amorphous Ge43Se22S35 by ML-r2SCAN+rVV10 (remark: a learned potential made the glass) -> E_form -0.2 eV per atom
β-Al0.5In0.5GaO3/β-Al0.5Ga1.5O3 on β-Ga2O3(−201) by an ML model of a dielectric-dependent hybrid+SOC (remark: this method failed a lab check) -> ΔEc (second layer relative to the first layer) 0.2 eV
orthorhombic K2PtS2(011) with a pyrite-type palladium diantimonide (110) overlayer by ML-r2SCAN+rVV10 (remark: this method failed a lab check) -> work per unit area to separate the interface into two free surfaces 0.5 J/m²
titanium ditelluride/single-layer WSSe (Se side down) junction by ML-r2SCAN+rVV10 with HSE06 band edges (remark: this method failed a lab check) -> Schottky barrier to the conduction band 1.6 eV
amorphous Hf0.6Sr0.4O1.6 deposited on gallium nitride by ML-r2SCAN with hybrid band edges (remark: a learned potential made the glass; this method failed a lab check) -> conduction band discontinuity (insulator minus the semiconductor) 1.9 eV
molybdenum(110)/single-layer α-In2Se3 (octahedral indium down) junction by ML-r2SCAN+rVV10 -> unrelaxed interfacial cleavage energy 5.2 J/m²
CuMoO4 in P2/c, Mo and Cu on each other's sites, charge: 0 by ML-r2SCAN+U -> swap energy ΔE_swap for two nearby atoms 3.0 eV
niobium(110) in contact with tin dioxide (101) by ML-r2SCAN+rVV10 with HSE06 band edges -> Schottky barrier to the conduction band -0.3 eV